Surrogate-model predictions

According to estimated HSE06, Ti in place of one Si atom next to a Cl_i interstitial in 4H-SiC has a binding energy with pair and constituents neutral of 1.71 eV.
According to surrogate HSE06, the nearest-neighbour pair of the F interstitial and one Sr atom in place of a host Hf atom in ferroelectric orthorhombic HfO2 has a binding energy (positive if they attract) (Sr_Hf(0) + F_i(-1) → Sr_Hf–F_i(-1)) of 1.84 eV.